Surrogate-model predictions

ML-r²SCAN+rVV10 run on Fm-3m NaCl(100) on P42/nmc ZrO2(001) finished: interfacial work of separation = 0.31 J m⁻²
ML-r²SCAN+rVV10 run on orthorhombic Sr3P4 (100)/SnSe (010) [Cmcm] interface finished: interfacial work of separation = 0.68 J m⁻²
ML-r²SCAN+rVV10 run on cubic Nb3Te (110)/tetragonal Sn (110) interface finished: interfacial work of separation = 3.5 J m⁻²
ML-r²SCAN+rVV10 run on K(110) on Ta2Si(112) (CuAl2 structure) (remark: this method has passed no lab check, and failed one on pairs that react) finished: interfacial work of separation = 1.1 J m⁻²
ML-r²SCAN+rVV10 run on rhombohedral Ni3C (11-23)/trigonal MgBr2 (0001) interface (remark: this method failed a lab check: work of separation) finished: interfacial work of separation = 0.37 J m⁻²
ML-r²SCAN+rVV10 run on film of TiN (001) on β-gallia-structured Ga2O3 (100) (remark: this method failed a lab check: a work of adhesion's change between two substrates) finished: interfacial work of separation = 0.79 J m⁻²
ML-r²SCAN+rVV10 run on hexagonal Li3As (10-10)/rhombohedral Fe2O3 (0001) interface finished: interfacial work of separation = 2.17 J m⁻²
ML-r²SCAN+rVV10 run on P63/mcm Sc5Si3(10-10) on Fm-3m ScSe(100) finished: interfacial work of separation = 1.53 J m⁻²